rhombohedral HfO$_6$Sr$_4$ (R$\bar{3}$c), V$_{\mathrm{O}}$ migration, ion charge: -2, path: the easiest; ML-r2SCAN on a learned potential's paths; migration barrier 0.66 eV
orthorhombic GaLa$_2$ (Pnma), migration of the La interstitial, path: the easiest; ML-r2SCAN on a learned potential's paths; migration barrier 0.21 eV
monoclinic C$_2$H$_7$NO$_2$S (P2$_1$/c), V$_{\mathrm{O}}$ migration, ion charge: -2, path: the easiest; ML-HSE06 on a learned potential's paths; migration barrier 0.96 eV
tetragonal In$_2$MgN$_4$Sn (I$\bar{4}$2m), V$_{\mathrm{Mg}}$ migration, ion charge: 2, path: the easiest; ML-r2SCAN on a learned potential's paths; migration barrier 3.61 eV
monoclinic Cd$_5$CuLa$_3$S$_{11}$SiTe (P2$_1$/c), migration of the Cu interstitial, ion charge: 1, path: the easiest; ML-r2SCAN+rVV10 on a learned potential's paths; migration barrier 0.30 eV
GaIn3Sb4 (P-43m), In migration by the vacancy mechanism, charge: 3, path: the easiest; ML-HSE06 on a learned potential's paths; migration barrier 1.54 eV
LiZrRuSb (P4332), Li migration by the vacancy mechanism, path: the easiest; ML-HSE06 on a learned potential's paths; migration barrier 1.02 eV
tetragonal N$_{36}$PtTi$_{35}$ (P4/mmm), V$_{\mathrm{Pt}}$ migration, path: the easiest; ML-r2SCAN on a learned potential's paths; migration barrier 2.58 eV
rhombohedral NaP$_2$Pa (R$\bar{3}$m), V$_{\mathrm{Na}}$ migration, path: the easiest; ML-r2SCAN+rVV10 on a learned potential's paths; migration barrier 0.84 eV
rhombohedral IrTa (R$\bar{3}$m), V$_{\mathrm{Ir}}$ migration, path: the easiest; ML-r2SCAN on a learned potential's paths; migration barrier 2.14 eV
cubic GeO$_8$Sr$_6$ (Fm$\bar{3}$m), V$_{\mathrm{O}}$ migration, ion charge: -2, path: the easiest; ML-r2SCAN on a learned potential's paths; migration barrier 1.43 eV
MnGa4Al (I4/mcm), Ga migration by the vacancy mechanism, path: the easiest; ML-r2SCAN on a learned potential's paths; migration barrier 0.37 eV
orthorhombic IrO$_8$Os$_3$ (Immm), V$_{\mathrm{O}}$ migration, path: the easiest; ML-r2SCAN on a learned potential's paths; migration barrier 2.72 eV
orthorhombic GeHfK$_2$O$_8$Os (Amm2), V$_{\mathrm{K}}$ migration, ion charge: 2, path: the easiest; ML-HSE06 on a learned potential's paths; migration barrier 1.06 eV
PdAuSe4 (P2/m), Pd migration by the interstitial mechanism, path: the easiest; ML-r2SCAN on a learned potential's paths; migration barrier 0.73 eV
cubic NbO$_4$Rb$_3$ (I$\bar{4}$3m), V$_{\mathrm{Rb}}$ migration, ion charge: 1, path: the easiest; ML-r2SCAN on a learned potential's paths; migration barrier 0.33 eV